F6GaLiRb2 in Fm-3m, No. 225; ML-r2SCAN, quasi-harmonic to first order; mean linear thermal expansion coefficient at 300 K from r2SCAN: 30.6 ppm/K
CaO8ThV2 in I-4, No. 82; ML-r²SCAN; orientation-averaged linear expansion coefficient α(300 K): 7.7 ppm/K
C4H6N8O4 in Fdd2, No. 43; ML-r²SCAN; orientation-averaged linear expansion coefficient α(300 K): 21.4 ppm/K
GdTa2TiPO11 in Pnc2; ML-r2SCAN, quasi-harmonic to first order; mean linear thermal expansion coefficient at 300 K from r2SCAN: 4.7 ppm/K
CCr8N16Zr7 in Cmm2, No. 35; ML-r²SCAN; orientation-averaged linear expansion coefficient α(300 K): 6.4 ppm/K
AlCuO2 in P63/mmc, No. 194; ML-r2SCAN, quasi-harmonic to first order; mean linear thermal expansion coefficient at 300 K from r2SCAN: 6.1 ppm/K
AuZn2 in Pnma, No. 62; ML-r2SCAN, quasi-harmonic to first order; mean linear thermal expansion coefficient at 300 K from r2SCAN: 20.8 ppm/K
C4La2Rh4Ru in Fmmm, No. 69; ML-r2SCAN, quasi-harmonic to first order; mean linear thermal expansion coefficient at 300 K from r2SCAN: 7.4 ppm/K
GdRe4Si2 in Pnnm, No. 58; ML-r2SCAN, quasi-harmonic to first order; mean linear thermal expansion coefficient at 300 K from r2SCAN: 5.7 ppm/K
Ge5Mn7Ni4 in P-43m, No. 215; ML-r2SCAN, quasi-harmonic to first order; mean linear thermal expansion coefficient at 300 K from r2SCAN: 15.7 ppm/K
F5OTi2 in P1, No. 1; ML-r2SCAN, quasi-harmonic to first order; mean linear thermal expansion coefficient at 300 K from r2SCAN: 15.2 ppm/K
B2RuSc in Pnma, No. 62; ML-r²SCAN; orientation-averaged linear expansion coefficient α(300 K): 6.4 ppm/K